# Surrogate-model predictions for possibly hypothetical materials (not calculations)

[ML-r2SCAN with HSE06 band edges] EuSi2 on a β-Ga2O3(-201) substrate (remark: this method failed a lab check): n-type Schottky barrier = -0.3 eV